Machine-learning estimates, not calculations

| crystal | functional | work of separation [J/m²] |
|---|---|---|
| NbSe2(0001)/Au(110) | ML-estimated r2SCAN+rVV10 | 1.2 |